Al5InGaAs4Rh5 [Immm] | ML-DFT (r2SCAN) | second-order elastic constant C66: 53.4 GPa
CuSr4Fe5O15 [Cmmm] | ML-r²SCAN+U | logarithmic volume derivative of the magnetic moment: 0.41
Y2Rh3AlGe4 [P-4m2] | ML-DFT (r2SCAN) | solar absorptivity of the opaque material: 42.4 %
matlockite-type neodymium oxide chloride | ML-DFT (LDA) (remark: 4f moments left out) | net magnetic moment μ: 0.000 μB per atom
Fe6Sn3Sb4Te3As2 [P-4] | ML-r²SCAN+rVV10 | modulus of elasticity: 111 GPa
Ti2V11Cu8MoO41 [P1] | ML-r²SCAN+U | E(VB) − E(VB−1) in the spin channel of the valence-band maximum: 0.142 eV
Ta5Nb3VCrIr3 [R3m] | ML-DFT (r2SCAN) | second-order elastic constant C44: 99.7 GPa
BaCoO3 [Cmcm] | ML-r²SCAN+U shifted to the HSE06 gap | refractive index n (λ = 589 nm): 2.38